Machine-learning estimates, not calculations

Ta(110) deposited on Ca-ended CaTiO₃(010) (orthorhombic perovskite type) by ML-r2SCAN+rVV10 (remark: this method failed a lab check: a work of adhesion's change between two substrates) => interfacial cleavage energy 1.69 J/m^2
Im-3m W(110) on P6/mmm NdGa2(0001) by ML-r2SCAN+rVV10 => work of separation (WoS) 3.6 J/m^2
Fm-3m Al(100) on I4/m Ti4O5(001) by ML-r2SCAN+rVV10 => work of separation (WoS) 1.64 J/m^2
CuGaS₂(110) (I4̄2d) covered by TaP(103) (I4₁md) by ML-r2SCAN+rVV10 (remark: this method failed a lab check: work of separation) => work of separation (WoS) 0.7 J/m^2
Ce(111) deposited on Si-ended CoSi(111) (FeSi type) by ML-r2SCAN+rVV10 (remark: this method has passed no lab check, and failed one on pairs that react) => interfacial cleavage energy 3.61 J/m^2
KLaTe₂(101̄4) (R3̄m) covered by Ti₂GaC(0001) (P6₃/mmc) by ML-r2SCAN+rVV10 (remark: this method failed a lab check: work of separation) => work of separation (WoS) 1.52 J/m^2
SrNbO₃(100) (Pnma) covered by Zr₃Te(110) (I4̄) by ML-r2SCAN+rVV10 => work of separation (WoS) 2.53 J/m^2
LaOF(101) (P4/nmm) covered by Ho(101̄1) (P6₃/mmc) by ML-r2SCAN+rVV10 (remark: this method failed a lab check: work of separation) => work of separation (WoS) 1.41 J/m^2
SrTa₂O₆(001) (Pnma) covered by ErMg(110) (Pm3̄m) by ML-r2SCAN+rVV10 (remark: this method failed a lab check: work of separation) => work of separation (WoS) 1.97 J/m^2
CaCN₂(112̄0) (R3̄m) covered by Si(110) (Fd3̄m) by ML-r2SCAN+rVV10 => work of separation (WoS) 1.14 J/m^2
Pm-3m ZrRu(110) on Fm-3m PrH2(111) by ML-r2SCAN+rVV10 => work of separation (WoS) 2.31 J/m^2
HfO₂(111̄) (P2₁/c) covered by Ag₂GeS₃(100) (Cmc2₁) by ML-r2SCAN+rVV10 => work of separation (WoS) 0.42 J/m^2